Using Rb5Mo8PH6O32? Its ML-estimated volume per atom V₀ is 14.66 Å^3.